Predictions of a model fitted to DFT for materials that may not exist (not calculations)

Formula, Symmetry, Method, Remark, Result
Sc4RhAu3, Pmmm, ML-r2SCAN, -, plasma frequency 5.49 eV
"SiZrNbON glass (22.2 at.% Si, 6.3 at.% Zr, 4.6 at.% Nb, 63.5 at.% O and 3.3 at.% N)", -, ML-r²SCAN+rVV10, a learned potential made the glass, formation energy -2.94 eV/atom